{"compound": "CuBe₄O₅", "space_group": "P1, No. 1", "method": "ML-r²SCAN", "shear modulus G [GPa]": 116}
{"compound": "CoP3", "space_group": "Im-3", "system": "Ge on P's site", "method": "ML-r2SCAN with HSE06 band edges", "remark": "further charges may be stable", "transition level ε(0/-) measured from the VBM [eV]": 0.00}
{"compound": "P21/c La2Si2O7(001) on P-43m Cu3VSe4(100)", "method": "ML-r2SCAN+rVV10 with HSE06 band edges", "valence band offset ΔE_v (positive if lower in Cu₃VSe₄) [eV]": -2.42}
{"compound": "MgCoCu3S5", "space_group": "Immm", "method": "ML-r²SCAN", "free-carrier plasma frequency [eV]": 2.42}
{"compound": "ScN", "space_group": "Fm3̄m, No. 225", "system": "scandium diffusing interstitially, ion charge: 3, path: the easiest", "method": "ML-r2SCAN on a learned potential's paths", "diffusion energy barrier [eV]": 1.45}
{"compound": "LaMg4Ag", "space_group": "C2/m", "method": "ML-r²SCAN", "bulk elastic modulus [GPa]": 43.0}
{"compound": "Ba₉Ca₆Ge₅O₂₀", "space_group": "P1̄, No. 2", "method": "ML-r²SCAN", "m_h* [m0]": 2.57}
{"compound": "Co₅Pt₄", "space_group": "I4/mmm, No. 139", "system": "(301) facet", "method": "ML-RPBE", "DFT (RPBE) adsorption energy for H* [eV]": -0.37}
{"compound": "Zr₂Ni₂Sn", "space_group": "I4̄m2, No. 119", "method": "ML-r²SCAN", "predicted E_g [eV]": 0.00}
{"compound": "In2Te", "space_group": "P-3m1", "method": "ML-r2SCAN+rVV10", "shear modulus G [GPa]": 17.2}
{"compound": "SrC₃S₂F₁₄", "space_group": "C2/c, No. 15", "method": "ML-r2SCAN+rVV10", "m_h* [m0]": 20.5}
{"compound": "SrB₂", "space_group": "P6/mmm, No. 191", "method": "ML-r²SCAN", "ρ(300 K) [micro-ohm cm]": 29.9}
{"compound": "TiV₂B", "space_group": "Cmcm, No. 63", "method": "ML-r²SCAN", "shear modulus G [GPa]": 98}
{"compound": "Hf3RhO", "space_group": "Cmcm", "system": "(010) surface", "method": "ML-r2SCAN+rVV10", "surface formation energy [J/m2]": 1.94}
{"compound": "MgRu(PO₄)₂", "space_group": "I4̄m2, No. 119", "method": "ML-HSE", "predicted E_g [eV]": 2.23}
{"compound": "LaNiPb", "space_group": "Pnma", "system": "neutral La vacancy, La-rich", "method": "ML-r²SCAN", "E_form [eV]": 2.94}
{"compound": "GeO₂", "space_group": "Pca2₁, No. 29", "system": "magnesium substituting for germanium (Mg(Ge))", "method": "ML-DD-RSH-CAM", "remark": "further charges may be stable", "transition level ε(+/0) measured from the VBM [eV]": 2.09}
{"compound": "Li₃PO₄ (010)/CuZn (110) interface", "method": "ML-r2SCAN+rVV10 with HSE06 band edges", "n-type Schottky barrier height [eV]": 4.50}
{"compound": "IrGa₂", "space_group": "Fddd, No. 70", "system": "Ga–Ir antisite pair, charge: 0", "method": "ML-r²SCAN", "formation energy of a close antisite pair [eV]": 1.86}
{"compound": "non-crystalline silicon sodium aluminum titanium oxide (Si₀.₆₅Na₀.₁₉Al₀.₁Ti₀.₀₆O₁.₆₆₅)", "method": "ML-r2SCAN+rVV10", "remark": "a learned potential made the glass", "energy of formation ΔE_f [eV/atom]": -2.94}
{"compound": "Tl₃La₂ScSe₆", "space_group": "C2/m, No. 12", "method": "ML-r2SCAN+rVV10", "shear modulus G [GPa]": 22.0}
{"compound": "non-crystalline Se-Ge-Si-As (31 at.% Ge, 25 at.% Si and 5 at.% As, balance Se)", "method": "ML-r2SCAN with HSE06's shift", "remark": "a learned potential made the glass; this method failed a lab check", "predicted E_g (Tauc) [eV]": 1.06}
{"compound": "Mg₂NbCo₅B₂", "space_group": "P4/mbm, No. 127", "method": "ML-r²SCAN", "ρ(300 K) [micro-ohm cm]": 22.0}
{"compound": "non-crystalline IGTO (In:Sn:Ga = 78:14:8)", "method": "ML-r²SCAN", "remark": "a learned potential made the glass", "ε(0)": 15.7}